Surrogate-model predictions

α-Pt$_{2}$Si (101)/orthorhombic Ru$_{5}$Si$_{3}$ (010) interface
functional: ML-predicted r²SCAN+rVV10
W$_{sep}$: 3.06 J/m²

hexagonal WC (10$\bar{1}$0)/tetragonal BaMoO$_{4}$ (001) interface
functional: ML-predicted r²SCAN+rVV10
remark: this method failed a lab check: work of separation
W$_{sep}$: 0.49 J/m²

cubic CoGa (110)/rhombohedral LaCuO$_{3}$ (01$\bar{1}$2) interface
functional: ML-predicted r²SCAN+rVV10
W$_{sep}$: 3.07 J/m²

cubic YH$_{2}$ (111)/trigonal Ge$_{2}$As$_{2}$Te$_{5}$ (0001) interface
functional: ML-predicted r²SCAN+rVV10
remark: this method failed a lab check: work of separation
W$_{sep}$: 1.06 J/m²

tetragonal TiAlN$_{2}$ (001) [rock salt (100)]/orthorhombic OsP$_{2}$ (101) interface
functional: ML-predicted r²SCAN+rVV10
remark: this method failed a lab check: work of separation
W$_{sep}$: 2.61 J/m²

cubic Ca$_{3}$SnO (110)/cubic Sc$_{2}$O$_{3}$ (110) interface
functional: ML-predicted r²SCAN+rVV10
W$_{sep}$: 1.31 J/m²

orthorhombic Pd$_{7}$Se$_{4}$ (110)/orthorhombic RuAs$_{2}$ (001) interface
functional: ML-predicted r²SCAN+rVV10
remark: this method failed a lab check: work of separation
W$_{sep}$: 2.42 J/m²

I-4 Ti3Ge(110) on R-3 ZnSnF6(01-12)
functional: ML-predicted r²SCAN+rVV10
remark: this method failed a lab check: work of separation
W$_{sep}$: 2.32 J/m²

cubic SrPd$_{2}$ (110)/tetragonal Pb$_{2}$ZrTiO$_{6}$ (110) [perovskite (100)] interface
functional: ML-predicted r²SCAN+rVV10
remark: this method failed a lab check: work of separation
W$_{sep}$: 1.43 J/m²

monoclinic Ta$_{2}$Se$_{3}$ (10$\bar{1}$)/pyrite-type PdAs$_{2}$ (110) interface
functional: ML-predicted r²SCAN+rVV10
W$_{sep}$: 0.61 J/m²

α-Ti$_{3}$AlC$_{2}$ (0001)/cubic Rb$_{2}$S (110) interface
functional: ML-predicted r²SCAN+rVV10
remark: this method failed a lab check: work of separation
W$_{sep}$: 1.11 J/m²

rhombohedral RbLaS₂(0001) covered by cubic TiRu(111)
functional: ML-predicted r²SCAN+rVV10
remark: this method failed a lab check: work of separation
W$_{sep}$: 0.46 J/m²

cubic NiAl (111)/cubic Cs$_{2}$TeBr$_{6}$ (111) interface
functional: ML-predicted r²SCAN+rVV10
remark: this method failed a lab check: work of separation
W$_{sep}$: 0.87 J/m²

B$_{27}$-TiB (101)/trigonal SrMg$_{2}$As$_{2}$ (0001) interface
functional: ML-predicted r²SCAN+rVV10
remark: this method failed a lab check: work of separation
W$_{sep}$: 2.05 J/m²

hexagonal WN (0001)/tetragonal YB$_{4}$ (001) interface
functional: ML-predicted r²SCAN+rVV10
W$_{sep}$: 4.67 J/m²

rhombohedral Bi (0001)/rhombohedral KHoS$_{2}$ (0001) interface
functional: ML-predicted r²SCAN+rVV10
remark: this method failed a lab check: work of separation
W$_{sep}$: 0.24 J/m²

CuAu(101) on Sr-ended SrZrO3(010) (orthorhombic perovskite structure)
functional: ML-predicted r²SCAN+rVV10
remark: this method failed a lab check: a work of adhesion's change between two substrates
W$_{sep}$: 0.93 J/m²

β-BaO$_{2}$H$_{2}$ (001)/tetragonal CuGaSe$_{2}$ (101) interface
functional: ML-predicted r²SCAN+rVV10
W$_{sep}$: 0.66 J/m²

rhombohedral NaNO$_{3}$ (0001)/rhombohedral CaPdF$_{6}$ (01$\bar{1}$2) interface
functional: ML-predicted r²SCAN+rVV10
W$_{sep}$: 0.52 J/m²

rhombohedral MoB$_{2}$ (01$\bar{1}$2)/antiperovskite Ti$_{3}$AlN (100) interface
functional: ML-predicted r²SCAN+rVV10
W$_{sep}$: 3.91 J/m²

hcp Os (10$\bar{1}$0)/orthorhombic ScGe (001) interface
functional: ML-predicted r²SCAN+rVV10
W$_{sep}$: 3.56 J/m²

Pm-3n Nb3Pt(100) on Im-3m Mo(100)
functional: ML-predicted r²SCAN+rVV10
W$_{sep}$: 4.95 J/m²

CrB-type NiB (111)/A-type Nd$_{2}$O$_{3}$ (01$\bar{1}$1) interface
functional: ML-predicted r²SCAN+rVV10
remark: this method failed a lab check: work of separation
W$_{sep}$: 1.55 J/m²

hexagonal YB$_{2}$ (11$\bar{2}$0)/hexagonal CuScO$_{2}$ (10$\bar{1}$0) interface
functional: ML-predicted r²SCAN+rVV10
remark: this method failed a lab check: work of separation
W$_{sep}$: 1.32 J/m²